Neural-network predictions for possibly hypothetical materials (not calculations):

## Ge0.1875Si0.8125/Sn0.0625Si0.9375 heterojunction, strained to Si0.78125Ge0.21875 (001)
ML-HSE06 + spin-orbit coupling results
remark: this method failed a lab check
conduction band offset (Si0.9375Sn0.0625 relative to Si0.8125Ge0.1875): -0.04 eV

## Pnma NdGaO3(100) on F-43m GaP(110)
ML-r²SCAN+rVV10 with HSE06 band edges results
remark: 4f levels left out
valence band offset (NdGaO3 relative to GaP): -3.34 eV

## RbLaHgTe3 [Cm, no. 8]
ML-r²SCAN+rVV10 results
effective mass of holes: 0.66 m_0

## Hf2ZrMoC4 [P6_3/mmc, no. 194], (10-10) slab
ML-RPBE results
E_ads of OH (RPBE): -1.39 eV

## Mg2Ti7N4O10 [Cm, no. 8]
ML-r²SCAN, quasi-harmonic to first order results
direction-averaged linear expansion coefficient αL(300 K) computed with the r2SCAN functional: 6.6 10⁻⁶/K

## CdGeAsP [Cc, no. 9], Pd(Cd) defect
ML-HSE06 results
remark: further charges may be stable
acceptor ionization energy (0/1-): 0.45 eV

## SrO0.655N0.23 glass
ML-r²SCAN+rVV10 results
remark: a learned potential made the glass
elastic modulus: 44.0 GPa

## Pt2CuGe [I4/mmm, no. 139]
ML-r2SCAN results
predicted Eg: 0.00 eV

## CrGa9Au3O12 [R3m, no. 160]
ML-r2SCAN results
elastic shear modulus: 65 GPa

## Sc2S3 [C2/m], Cl on S's site
ML-HSE06 results
remark: further charges may be stable
trap level Et − Ev (1+/0): 1.90 eV

## AlCuSbP15 [P31m, no. 157], C(P) defect
ML-r²SCAN+rVV10 with HSE06 band edges results
remark: further charges may be stable
acceptor ionization energy (0/1-): 0.34 eV

## MgTe2(100)/Pr2O2Se(0001) interface
ML-r²SCAN+rVV10 results
remark: this method failed a lab check
work of separation: 0.50 J m-2

## Cu2ZnSnS4(100)/InGaP2(001) [zincblende (100)] interface
ML-r²SCAN+rVV10 results
remark: this method failed a lab check
work of separation: 0.98 J m-2

## RbAlMo2O8 [P-3m1, no. 164]
ML-r2SCAN results
high-frequency dielectric constant: 2.84

## a-SiO2/a-HfO2 interface with Po–Y oxide interlayer (cation ratio 75:25)
ML-r2SCAN results
remark: a learned potential made the glass; this method failed a lab check; the HfO2 is largely crystalline
shift in threshold voltage: -0.780 V

## MgO(100) on a LaP(100) substrate
ML-r²SCAN+rVV10 with HSE06 band edges results
valence band offset (MgO relative to LaP): -2.95 eV

## amorphous Al2O3 covered by crystalline Mo3Ta
ML-r2SCAN results
remark: a learned potential made the glass; this method failed a lab check
effective work function (EWF): 4.19 eV

## CaLaFeTeO6 [P1]
ML-r²SCAN+U and HSE06 results
high-frequency dielectric constant: 4.91

## ZnNi5SnN2O14 [P21]
ML-r2SCAN results
mean κ_lat at 300 K with no phonon–isotope scattering (r2SCAN phonon BTE): 3.3 W/(m·K)

## ZrSiS/1L-TiS3 contact
ML-r²SCAN+rVV10 results
work of adhesion W_adh for rigid separation: 0.33 J m-2

## Pd14GaSi [P4/mmm], (112) surface
ML-r2SCAN results
work function: 4.98 eV

## AlAs0.25Sb0.75/In0.375Al0.625As0.4375Sb0.5625 on InAs(110)
ML-HSE06 + spin-orbit coupling results
remark: this method failed a lab check
valence band offset (AlAs0.25Sb0.75 relative to In0.375Al0.625As0.4375Sb0.5625): -0.04 eV

## AlSiO3 [P-31m], C on O's site
ML-HSE06 results
remark: further charges may be stable
trap level Et − Ev (1+/0): 1.63 eV

## Rb6HgSe4 [R3, no. 146]
ML-r2SCAN results
electronic contribution to the dielectric constant from r2SCAN: 3.67